Estimated by a model fitted to DFT

ML-hybrid DFT (HSE06) predicts that La on Hf's site next to interstitial F in monoclinic HfO2 [P21/c] (remark: shallow levels aren't counted) has an ε(2-/0) − Ev of 1.69 eV.

ML-hybrid DFT (HSE06) gives interstitial hydrogen neighboring a substitutional manganese impurity at the aluminum site in wurtzite AlN [#186] an association energy for (Mn_Al–H_i)⁺ formed from Mn_Al⁰ + H_i⁺ (isolated defects minus complex) of 0.54 eV.

ML-predicted hybrid DFT (HSE06) gives a substitutional niobium impurity at the silicon site neighboring a substitutional fluorine impurity at the oxygen site in α-quartz SiO2 (remark: shallow levels aren't counted) an ε(+/2+) − Ev of 3.14 eV.

ML-hybrid DFT (HSE06) predicts that N on O's site next to a vacancy of O in Cu2O [Pn-3m] (remark: shallow levels aren't counted) has an ε(-/0) − Ev of 0.7 eV.

ML-estimated hybrid DFT (HSE06) gives a gallium monovacancy neighboring a substitutional lanthanum impurity at the gallium site in monoclinic Ga2O3 (remark: shallow levels aren't counted) an ε(-/0) − Ev of 1.73 eV.

ML-hybrid DFT (HSE06) predicts that a substitutional sulfur impurity at the nitrogen site neighboring a substitutional fluorine impurity at the nitrogen site in cubic BN (remark: shallow levels aren't counted) has an ε(+/2+) − Ev of 2.75 eV.

ML-hybrid DFT (HSE06) predicts that a substitutional hafnium impurity at the lanthanum site neighboring a substitutional carbon impurity at the oxygen site in rhombohedral perovskite LaAlO3 has an association energy for (C_O–Hf_La)⁷⁺ formed from C_O⁶⁺ + Hf_La⁺ (isolated defects minus complex) of -0.04 eV.

estimated DFT (r2SCAN) predicts that diffusion of interstitial phosphorus in 3C-SiC [#216] (singly negative) has a migration barrier of 1.54 eV.

ML-hybrid DFT (HSE06) predicts that Li on Al's site next to P on O's site in alpha-Al2O3 [R-3c] (remark: shallow levels aren't counted) has an ε(4+/5+) − Ev of 0.81 eV.

ML-predicted DFT (r2SCAN) gives the chlorine–vacancy pair moving on the nitrogen sublattice in wurtzite GaN [#186] (triply positive) a migration barrier of 3.93 eV.

estimated hybrid DFT (HSE06) gives Sb on In's site next to interstitial F in InGaZnO4 [P2/m] (an ordered alloy) (remark: shallow levels aren't counted) an Ec − ε(+/2+) of 2.82 eV.

surrogate hybrid DFT (HSE06) predicts that interstitial nitrogen neighboring a silicon vacancy in diamond cubic Si [#227] (remark: shallow levels aren't counted) has an ε(0/+) − Ev of 0.29 eV.